Estimates, from a fitted model

# ML-estimated atomic volume [Å³]
K2Ta2P7HO24 | 14.31
Na3Zn2SbO6 | 11.17
TlZn4AlP2O11 | 13.00
strontium iron tungsten oxide Sr3Fe2WO9 (P6_3/mmc) | 12.31
Cs2Ga2C2S7 | 27.3
YbZnB5O10 | 8.95
Ho10In20Al9 | 22.6
strontium zirconium platinum oxide Sr2ZrPtO6 | 12.95
AlSe4Ta4Te4 | 24.3
Co(AsCl3)2(AsCl6)2 | 27.5
Eu2Au0.15Al0.85O4F | 12.76
K2NiN2Cl2O4 | 18.70
Sr2CeNb2BO10 | 13.38
Ge4H26I12Se15 | 22.9
AgCdOBr | 20.0
Ce18Ag2Sb10P2O17 | 21.5